Surrogate-model predictions

| Compound | Space group | Case | Theory | Remark | Result |
|---|---|---|---|---|---|
| α-quartz SiO2 | - | first-neighbour pair formed by B on the Si sublattice and Li substituting for Si | estimated HSE06 | - | binding energy evaluated at the valence band's top 1.66 eV |
| MgO | Fm-3m | Cu on the Mg sublattice and a single N atom replacing O side by side | estimated HSE06 | - | binding energy (positive if they attract) (Cu_Mg(+1) + N_O(0) → Cu_Mg–N_O(+1)) 0.81 eV |
| In2O3 | - | Mn interstitial with charge +4, bixbyite | ML-estimated r2SCAN | - | kinetic barrier to long-range diffusion 1.32 eV |
| wurtzite AlN | - | one N atom in an interstitial position next to Zn at a site normally held by Al | ML-HSE06 | shallow levels aren't counted | (+1/0) level measured from the valence band maximum 1.23 eV |
| θ-Al2O3 | - | F on O's site next to Ge on Al's site | ML-HSE06 | - | fixed-charge binding energy for F_O(+1) + Ge_Al(-1) → F_O–Ge_Al(0) 1.8 eV |
| 4H-SiC | - | extra, interstitial Be atom next to a F_i interstitial | estimated HSE06 | - | binding energy (positive if they attract) (Fermi level at mid-gap) 1.9 eV |
| wurtzite GaN | P63mc | Re on the Ga sublattice adjacent to the Zr-on-Ga substitution | surrogate HSE06 | - | complex binding energy, Re_Ga(+3) + Zr_Ga(+1) → Re_Ga–Zr_Ga(+4) -1.36 eV |
| zinc-blende AlAs | F-43m | complex of substitutional Ba on the Al sublattice and C at an As site | surrogate HSE06 | shallow levels aren't counted | -1/-2 thermodynamic level (from VBM) 1.32 eV |